| Formula | Symmetry | Case | Theory | Migration energy barrier [eV] |
|---|---|---|---|---|
| Ba2UIn2Ni3O11 | P-1 | barium diffusion via vacancies, ion charge: 2, path: the easiest | ML-r²SCAN+U on a learned potential's paths | 1.8 |
| YSb3Te6 | R-3m | Y migration by the interstitial mechanism, charge: 3, path: the easiest | ML-HSE06 on a learned potential's paths | 1.1 |
| Cd2MgMoO6 | P2_1/c | migration of the magnesium interstitial, ion charge: 2, path: the easiest | ML-r²SCAN on a learned potential's paths | 1.0 |
| S3Zn3N | Fd-3m | migration of the zinc interstitial, path: the easiest | ML-r²SCAN on a learned potential's paths | 0.5 |
| FeZrTaO6 | P4_2nm | oxygen diffusion via vacancies, path: the easiest | ML-r²SCAN on a learned potential's paths | 1.1 |
| La7Y7Ga2P16 | P-1 | migration of the lanthanum interstitial, ion charge: 3, path: the easiest | ML-r²SCAN+rVV10 on a learned potential's paths | 1.4 |
| InGa3N4 | Cm | indium diffusion via vacancies, ion charge: 3, path: the easiest | ML-HSE06 on a learned potential's paths | 1.2 |
| LuAlN2 | Pmc2_1 | lutetium diffusion via vacancies, ion charge: 3, path: the easiest | ML-r²SCAN on a learned potential's paths | 1.9 |
| CdZn3S4 | P-43m | migration of the zinc interstitial, ion charge: 2, path: the easiest | ML-r²SCAN on a learned potential's paths | 0.8 |
| BiZrO3 | Pnma | Bi migration by the vacancy mechanism, charge: 3, path: the easiest | ML-r²SCAN+U on a learned potential's paths | 2.1 |
| MnPtO2 | R-3m | O migration by the vacancy mechanism, path: the easiest | ML-r²SCAN+U on a learned potential's paths | 3.0 |
| LuBeAsTe | P3m1 | Te migration by the vacancy mechanism, charge: 3, path: the easiest | ML-r²SCAN on a learned potential's paths | 2.1 |
| Ca3Al2Sb4 | C2/c | Sb migration by the vacancy mechanism, charge: -3, path: the easiest | ML-r²SCAN+rVV10 on a learned potential's paths | 0.9 |
| CePdCu4 | R3m | palladium diffusion via vacancies, path: the easiest | ML-r²SCAN on a learned potential's paths | 1.1 |
| Ra2Al6O11 | Pnnm | radium diffusion via vacancies, ion charge: 2, path: the easiest | ML-HSE06 on a learned potential's paths | 1.8 |
| Fe2V2O7 | C2/m | iron diffusion via vacancies, ion charge: 2, path: the easiest | ML-r²SCAN+U on a learned potential's paths | 0.9 |
| Li17Sb3PtSe6 | Pmm2 | migration of the lithium interstitial, ion charge: 1, path: the easiest | ML-r²SCAN+rVV10 on a learned potential's paths | 0.4 |
| Y2Pd3Ge2 | R3m | Pd migration by the interstitial mechanism, path: the easiest | ML-r²SCAN on a learned potential's paths | 0.5 |
| tin(II) selenide | Pnma | tin diffusion via vacancies, ion charge: 2, path: the easiest | ML-r²SCAN+rVV10 on a learned potential's paths | 0.8 |
| SnSi2O6 | C2/c | oxygen diffusion via vacancies, ion charge: -2, path: the easiest | ML-r²SCAN on a learned potential's paths | 1.1 |
| Zn6Te3SeS2 | C2 | migration of the zinc interstitial, ion charge: 2, path: the easiest | ML-r²SCAN+rVV10 on a learned potential's paths | 0.5 |
| NaCl-type dysprosium monoselenide | - | migration of the selenium interstitial, path: the easiest | ML-r²SCAN on a learned potential's paths | 0.2 |
| Pb15TiO17 | Pmm2 | oxygen diffusion via vacancies, ion charge: 2, path: the easiest | ML-r²SCAN on a learned potential's paths | 0.7 |
| RbAl2PO7 | P-1 | O migration by the interstitial mechanism, charge: -2, path: the easiest | ML-HSE06 on a learned potential's paths | 1.0 |
| MgZnTe2 | R3m | magnesium diffusion via vacancies, ion charge: 2, path: the easiest | ML-HSE06 on a learned potential's paths | 0.8 |
| europium sesquioxide | Ia-3 | europium diffusion via vacancies, ion charge: 3, path: the easiest | ML-HSE06 on a learned potential's paths | 2.1 |
| In8As7P | F-43m | In migration by the vacancy mechanism, charge: 3, path: the easiest | ML-r²SCAN on a learned potential's paths | 1.7 |
| Al10Zn3Pd2O21 | Amm2 | O migration by the vacancy mechanism, path: the easiest | ML-r²SCAN on a learned potential's paths | 1.4 |
| Sr9Ni4N8 | R-3m | Sr migration by the vacancy mechanism, path: the easiest | ML-r²SCAN+rVV10 on a learned potential's paths | 1.0 |
| zinc rhodate | I4_1md | zinc diffusion via vacancies, ion charge: 2, path: the easiest | ML-r²SCAN+U on a learned potential's paths | 0.5 |
| SrSi2O2N2 | Pbcn | strontium diffusion via vacancies, ion charge: 2, path: the easiest | ML-HSE06 on a learned potential's paths | 1.2 |
| strontium metaniobate | Pbam | oxygen diffusion via vacancies, ion charge: -2, path: the easiest | ML-HSE06 on a learned potential's paths | 0.6 |